Mg$_2$La/Ge (110) interface by ML-r²SCAN with HSE06 band edges (remark: this method failed a lab check) => electron barrier 0.59 eV
tetragonal CuAu (001) on top of cubic NaBr (100) by ML-r²SCAN+rVV10 with HSE06 band edges (remark: this method failed a lab check) => electron barrier 1.53 eV
La$_2$Fe$_4$ZnGe$_3$ (space group P$\bar{4}$m2) by ML-r2SCAN => predicted band gap 0.00 eV
a-As$_{19}$Sb$_{11}$Sn$_{48}$Te$_{22}$ by ML-r²SCAN+rVV10 (remark: a learned potential made the glass) => Young's modulus 34.4 GPa
amorphous Ta2Te5 on monolayer MoSe2 by ML-r²SCAN with hybrid band edges (remark: a learned potential made the glass; this method failed a lab check) => electron barrier 0.95 eV
Ag2MgSiTe4 (space group I-4), Co on Mg's site, in the growth that favours it most by ML-r²SCAN+rVV10 with HSE06 band edges (remark: further charges may be stable) => formation energy with Fermi level in mid gap 0.67 eV
Zn$_{12}$In$_3$Te$_3$AsS$_{12}$ (space group R3m) by ML-r²SCAN+rVV10 => mean linear thermal expansion at 300 K 7.0 ppm/K
Y0.5Bi0.5Al0.75Sc0.25O3/CaTiO3 on NaNbO3(001) by an ML model of a dielectric-dependent hybrid + SOC (remark: this method failed a lab check) => hole barrier from the first layer into the second 0.86 eV
Sr3Cr2Co2O11 (space group R3m), Cr migration by the vacancy mechanism, charge: 2, path: the easiest by ML-r²SCAN on a learned potential's paths => migration barrier 2.16 eV
P63/mmc YSF(10-10) on F-43m BP(110) by ML-r²SCAN+rVV10 (remark: this method failed a lab check) => work of separation 0.67 J/m²
Ga (space group I4$_1$/amd), dilute limit of Co doping by ML-r2SCAN => heat of solution from its element 0.32 eV
Ga$_4$TiO$_8$ (space group C2/m), iodine replacing oxygen by ML-HSE06 (remark: further charges may be stable) => transition level above valence band (+1/0) 3.55 eV
Ti$_2$V$_3$Pd (space group R$\bar{3}$m) by ML-r2SCAN => shear modulus 68 GPa
Zn (0001) contact to single-layer WSSe (S side down) by ML-r²SCAN+rVV10 => unrelaxed work of separation 0.45 J/m²
(001) C₆H₆AgN₃O₅ surface (space group No. 2), from the bulk band edges by ML-HSE06 => ionization potential 6.62 eV
La$_5$Si$_3$/AlGaN$_2$ (0001) interface by ML-r²SCAN with HSE06 band edges (remark: this method failed a lab check) => electron barrier 0.66 eV
hexagonal Tb (0001)/chalcopyrite-type ZnSnSb$_2$ (110) interface by ML-r²SCAN+rVV10 (remark: this method failed a lab check) => work of separation 2.25 J/m²
M'-type GdTaO$_4$ (001)/hexagonal MoTe$_2$ (0001) interface by ML-r²SCAN+rVV10 (remark: this method failed a lab check) => work of separation 0.38 J/m²
AgCd$_2$InSe$_2$S$_2$ (space group Cm) by ML-r²SCAN+rVV10 (remark: without LO-TO splitting) => highest zone-center phonon 308 cm-1
orthorhombic Mo$_2$C (111)/tetragonal Ba$_2$OTe (001) interface by ML-r²SCAN+rVV10 (remark: this method failed a lab check) => work of separation 1.20 J/m²
RhI$_2$Br (space group C2/m) by ML-r²SCAN+rVV10 => hole mass 1.65 m_e
La2CuInSe5 (space group Pnma) by ML-PBEsol => bulk modulus 67 GPa
Na$_2$SrPaSe$_4$ (space group P2/m) by ML-r²SCAN+rVV10 => electron effective mass 5.4 m_e
LaGa0.75Sc0.25O3/CaZrO3 on SrTiO3(001) by an ML model of a dielectric-dependent hybrid + SOC (remark: this method failed a lab check) => hole barrier from the first layer into the second 0.37 eV
Si$_9$H$_6$Br$_8$N$_6$Cl$_4$ (space group P2$_1$/m) by ML-r2SCAN => electronic permittivity 2.88
LaMnZn4AgGe6 (space group Pmm2) by ML-r2SCAN => formation energy -0.13 eV/atom
Ge (space group C2/m), dilute limit of Cu doping by ML-r²SCAN+rVV10 => heat of solution from its element 1.00 eV
Rb$_2$Sn$_2$O$_3$ (space group R$\bar{3}$m), (01$\bar{1}$5) surface, from the bulk band edges by ML-r2SCAN => ionization potential 2.95 eV
interface of β-Al$_{0.5}$In$_{0.25}$Ga$_{1.25}$O$_3$ with β-In$_{0.5}$Al$_{1.5}$O$_3$ (substrate: β-Al$_{0.25}$Ga$_{1.75}$O$_3$(001)) by an ML model of a dielectric-dependent hybrid + SOC (remark: this method failed a lab check) => hole barrier from the first layer into the second 0.32 eV
interface of β-AlGaO$_3$ with β-Ga$_{1.75}$In$_{0.25}$O$_3$ (substrate: β-Al$_{1.25}$In$_{0.25}$Ga$_{0.5}$O$_3$($\bar{2}$01)) by an ML model of a dielectric-dependent hybrid + SOC (remark: this method failed a lab check) => hole barrier from the first layer into the second -0.37 eV
amorphous Si85Ta11Y4 oxide by ML-r2SCAN (remark: a learned potential made the glass) => predicted gap with tail states 4.40 eV
amorphous 54.4Ta$_2$O$_5$–21.1Y$_2$O$_3$–24.6SiO$_2$ (mol%) by ML-r²SCAN+rVV10 (remark: a learned potential made the glass) => density 6.58 g/cm³